1. Pt2AuAl2 [P4/mbm]: ML-r²SCAN elastic constant C11 247 GPa
2. C13H19N3S2 [P-1], (010) surface, from the bulk band edges: ML-r²SCAN+rVV10 conduction band minimum below the vacuum level 2.25 eV
3. Zr10Al3Sb3 [P-62m, No. 189]: ML-r²SCAN C_abs/V of a small sphere in water (400–700 nm) 15.8 μm²/μm³
4. Mg5CrPt6 [Immm, No. 71]: ML-r²SCAN absorptive part of the interband relative permittivity at 0.5 eV 78
5. BaCoN3 [C2/m, No. 12]: ML-r²SCAN predicted smallest valence-to-conduction band separation at the same k-point 0.88 eV
6. Nb4NiPd [I4/m, No. 87]: ML-r²SCAN elastic constant C13 146 GPa
7. Pd5Au7 [C2/m]: ML-r²SCAN bulk modulus under hydrostatic loading 168 GPa
8. CoPd4Ni5 [P4/mmm, No. 123]: ML-r²SCAN transport spin polarization Pt 39 %
9. BiPtSbO6 [P-31c, No. 163]: ML-r²SCAN vibrational free energy at 200 K 54.5 meV atom⁻¹
10. Hg2Sc(BC4N4)3(CN)4 [P3m1]: ML-HSE06+D3 predicted smallest valence-to-conduction band separation at the same k-point 5.95 eV
11. SmBiAl2O6 [Imm2, No. 44]: ML-r²SCAN vibrational free energy at 200 K 59.3 meV atom⁻¹
12. Tl3GaI4 [P2, No. 3]: ML-r²SCAN+rVV10 net magnetization 0.000 μB/atom